Surrogate-model predictions

[surrogate HSE06] zinc-blende SiC, Mg-on-C substitution and the S_C substitutional defect on neighbouring sites (remark: shallow levels aren't counted): thermodynamic +2/+1 level above the valence band = 0.7 eV